Q: What does ML-DFT-r2SCAN give for a neutral Sc vacancy in ScGaGeO5 in P21/c (Sc-rich)?
A: The ΔEf is 14.88 eV.

Task: estimate the ML-DFT-r2SCAN result for a neutral vacancy on the Cu sublattice (VCu) in hexagonal BaCuSb in P6_3/mmc (Cu-rich).
Answer: ΔEf -0.01 eV

Task: estimate the ML-DFT-r2SCAN result for a neutral vacancy on the Co sublattice (VCo) in rhombohedral Nb7Co6 in R-3m (Co-rich).
Answer: ΔEf 2.24 eV

Q: What does ML-r²SCAN+rVV10 give for a neutral C vacancy in C34H18O20Zn5 in P-1 (C-rich)?
A: The ΔEf is 0.31 eV.

Task: estimate the ML-r²SCAN+rVV10 result for a neutral Ag vacancy in Cs2Ag2GeTe4 in C222 (Ag-rich).
Answer: ΔEf 0.62 eV

Task: estimate the ML-r²SCAN+rVV10 result for a neutral Ga vacancy in GaInSb2 in P-4m2 (Ga-rich).
Answer: ΔEf 2.03 eV

Task: estimate the ML-DFT-r2SCAN result for a neutral vacancy on the Ge sublattice (VGe) in orthorhombic BaCaGe in Pnma (Ge-rich).
Answer: ΔEf 3.01 eV

Task: estimate the ML-DFT-r2SCAN result for a neutral vacancy on the Se sublattice (VSe) in tetragonal LiAlGeSe4 in I-4 (Se-rich).
Answer: ΔEf 2.19 eV

Q: What does ML-r²SCAN+rVV10 give for a neutral Te vacancy in Zr2Cd10Sn2Te9S8 in P21/c (Te-rich)?
A: The ΔEf is 1.41 eV.

Task: estimate the ML-DFT-r2SCAN result for a neutral vacancy on the Ir sublattice (VIr) in monoclinic Ti6Ir2In in C2/m (Ir-rich).
Answer: ΔEf 3.77 eV

Q: What does ML-DFT-r2SCAN give for a neutral S vacancy in Cu2MgAl3PS5 in P-4 (S-rich)?
A: The ΔEf is 3.88 eV.

Task: estimate the ML-r²SCAN+rVV10 result for a neutral vacancy on the As sublattice (VAs) in cubic ordered In0.25Al0.75As in P-43m (As-rich).
Answer: ΔEf 4.15 eV

Q: What does ML-DFT-r2SCAN give for a neutral vacancy on the P sublattice (VP) in cubic YP6 in Pm-3m (P-rich)?
A: The ΔEf is -0.26 eV.

Q: What does ML-r²SCAN+U give for a neutral vacancy on the O sublattice (VO) in triclinic Sr10Fe5WTe4O30 in P-1 (O-rich)?
A: The ΔEf is 2.55 eV.

Q: What does ML-DFT-r2SCAN give for a neutral vacancy on the C sublattice (VC) in tetragonal LaY2InC in P4/mmm (C-rich)?
A: The ΔEf is 1.11 eV.

Task: estimate the ML-DFT-r2SCAN result for a neutral vacancy on the Ni sublattice (VNi) in trigonal Sr3La3In8Ni8 in P-3m1 (Ni-rich).
Answer: ΔEf 0.24 eV

Task: estimate the ML-DFT-HSE06 result for a neutral O vacancy in Mg2HgO3 in P-1 (O-rich).
Answer: ΔEf 2.35 eV

Q: What does ML-r²SCAN+rVV10 give for a neutral vacancy on the Se sublattice (VSe) in orthorhombic K2RbGe3Se9 in Fddd (Se-rich)?
A: The ΔEf is 0.38 eV.

Task: estimate the ML-r²SCAN+rVV10 result for a neutral vacancy on the Sc sublattice (VSc) in orthorhombic Sc7Co2Te2 in Imm2 (Sc-rich).
Answer: ΔEf 1.51 eV

Q: What does ML-DFT-r2SCAN give for a neutral vacancy on the O sublattice (VO) in triclinic C10H5FO3 in P-1 (O-rich)?
A: The ΔEf is 2.82 eV.

Task: estimate the ML-DFT-r2SCAN result for a neutral vacancy on the O sublattice (VO) in orthorhombic Y2ThSiON4 in Fmm2 (O-rich).
Answer: ΔEf 6.75 eV

Task: estimate the ML-DFT-r2SCAN result for a neutral Te vacancy in La9Mn3V2Te3N15 in Imm2 (Te-rich).
Answer: ΔEf 1.79 eV

Q: What does ML-DFT-r2SCAN give for a neutral U vacancy in UBeCu4 in Pbam (U-rich)?
A: The ΔEf is 2.60 eV.

Q: What does ML-DFT-r2SCAN give for a neutral O vacancy in Mg3Ni4ErAl8O24 in R3 (O-rich)?
A: The ΔEf is 1.40 eV.

Task: estimate the ML-DFT-r2SCAN result for a neutral vacancy on the O sublattice (VO) in triclinic La7Ga8ThO24 in P-1 (O-rich).
Answer: ΔEf 5.03 eV

Task: estimate the ML-DFT-r2SCAN result for a neutral vacancy on the Ag sublattice (VAg) in tetragonal Ag2BeGeTe4 in I-4 (Ag-rich).
Answer: ΔEf 0.37 eV

Task: estimate the ML-DFT-r2SCAN result for a neutral vacancy on the O sublattice (VO) in hexagonal SrSnSi3O9 in P-6c2 (O-rich).
Answer: ΔEf 5.32 eV

Q: What does ML-DFT-r2SCAN give for a neutral O vacancy in Sc2(SO4)3 in R-3c (O-rich)?
A: The ΔEf is 3.19 eV.

Task: estimate the ML-DFT-r2SCAN result for a neutral Nb vacancy in NbPt3 in I4/mmm (Nb-rich).
Answer: ΔEf 3.24 eV

Q: What does ML-r²SCAN+rVV10 give for a neutral Te vacancy in TiTe2 in P-3m1 (Te-rich)?
A: The ΔEf is 1.95 eV.

Q: What does ML-DFT-r2SCAN give for a neutral vacancy on the Co sublattice (VCo) in orthorhombic Lu3CoC4 in Immm (Co-rich)?
A: The ΔEf is 1.82 eV.

Task: estimate the ML-DFT-r2SCAN result for a neutral vacancy on the Zr sublattice (VZr) in orthorhombic ZrMoSi in Pnma (Zr-rich).
Answer: ΔEf 4.26 eV